Learned estimates of DFT results for materials that may not exist.

## NbCo5B2 [#63]
ML-r²SCAN results
reflectivity for light of wavelength 633 nm: 59.6 %

## GdZn3 [#221]
ML-r²SCAN results
reflectivity for light of wavelength 633 nm: 63.3 %

## La6As3P2Te [#12]
ML-r2SCAN+rVV10 results
reflectivity for light of wavelength 633 nm: 32.2 %

## YZr7Bi32Rh40 [P2/m]
ML-r²SCAN results
reflectivity for light of wavelength 633 nm: 54.1 %

## ErRh3Si2 [P6/mmm]
ML-r²SCAN results
reflectivity for light of wavelength 633 nm: 63.1 %

## Fe8Co3Ni [#123]
ML-r²SCAN results
reflectivity for light of wavelength 633 nm: 55.5 %

## Y3PdGe3 [#12]
ML-r²SCAN results
reflectivity for light of wavelength 633 nm: 42.3 %

## ScTi2Ir3 [P4/mmm]
ML-r²SCAN results
reflectivity for light of wavelength 633 nm: 54.7 %

## Y2PtPdAl4 [Amm2]
ML-r²SCAN results
reflectivity for light of wavelength 633 nm: 56.4 %

## HfZn3 [#221]
ML-r²SCAN results
reflectivity for light of wavelength 633 nm: 55.3 %

## ThSc3Co4As8 [Pm]
ML-r²SCAN results
reflectivity for light of wavelength 633 nm: 48.7 %

## Sr2MgZn9Ni5Ag4 [Amm2]
ML-r²SCAN results
reflectivity for light of wavelength 633 nm: 63.6 %

## Ti4ZnFe2Ag2Mo [#160]
ML-r²SCAN results
reflectivity for light of wavelength 633 nm: 56.5 %

## ScAgC6Te2 [#11]
ML-r2SCAN+rVV10 results
reflectivity for light of wavelength 633 nm: 31.5 %

## Sc3SiRu2Mn3 [#189]
ML-r²SCAN results
reflectivity for light of wavelength 633 nm: 56.2 %

## Ag3Ga8 [#12]
ML-r²SCAN results
reflectivity for light of wavelength 633 nm: 80.2 %

## Ca3Ag17Bi3 [#59]
ML-r²SCAN results
reflectivity for light of wavelength 633 nm: 69.7 %

## LuRu3Si2 [#191]
ML-r²SCAN results
reflectivity for light of wavelength 633 nm: 58.3 %

## ScMgNi5P2 [#123]
ML-r²SCAN results
reflectivity for light of wavelength 633 nm: 61.6 %

## Sc5VMo6 [#14]
ML-r²SCAN results
reflectivity for light of wavelength 633 nm: 58.2 %

## BiSc4C3 [#194]
ML-r²SCAN results
reflectivity for light of wavelength 633 nm: 48.7 %

## ScSb7 [#187]
ML-r²SCAN results
reflectivity for light of wavelength 633 nm: 68.4 %

## MnAl6Zn6NiW3 [#115]
ML-r²SCAN results
reflectivity for light of wavelength 633 nm: 52.8 %

## Mo5Al2P [#140]
ML-r²SCAN results
reflectivity for light of wavelength 633 nm: 57.6 %

## Tm2Si6Ni21Sn6Ge [#123]
ML-r²SCAN results
reflectivity for light of wavelength 633 nm: 55.6 %

## Fe21Ge2Os [#160]
ML-r²SCAN results
reflectivity for light of wavelength 633 nm: 58.1 %

## Sn8O2N3 [C2/m]
ML-r²SCAN results
reflectivity for light of wavelength 633 nm: 41.6 %

## Sr3Ag3Ga8 [#71]
ML-r²SCAN results
reflectivity for light of wavelength 633 nm: 59.4 %

## HfSn2 [#74]
ML-r²SCAN results
reflectivity for light of wavelength 633 nm: 57.1 %

## Cr7Au [#139]
ML-r²SCAN results
reflectivity for light of wavelength 633 nm: 50.3 %

## WHf3Si4 [#6]
ML-r²SCAN results
reflectivity for light of wavelength 633 nm: 52.0 %

## Ce2Pd2Au [#127]
ML-r²SCAN results
reflectivity for light of wavelength 633 nm: 51.0 %